Task: estimate the ML-r²SCAN+rVV10 with HSE06 band edges result for Sb(0001) deposited on cubic ZnS(110), lattice match 2 (remark: this method failed a lab check).
Answer: n-type Schottky barrier height 1.44 eV

Q: What does ML-r²SCAN+rVV10 with HSE06 band edges give for Ti₂AlC(0001) deposited on CaZn₂P₂(0001) (remark: this method failed a lab check)?
A: The n-type Schottky barrier height is 0.52 eV.

Q: What does ML-r²SCAN+rVV10 with HSE06 band edges give for AcH₂(111) deposited on Nb₂Se₉(001) (remark: this method failed a lab check)?
A: The n-type Schottky barrier height is 0.51 eV.

Task: estimate the ML-r²SCAN+rVV10 with HSE06 band edges result for YB₂(10-11) deposited on MoO₃(100) (remark: this method failed a lab check).
Answer: n-type Schottky barrier height 0.21 eV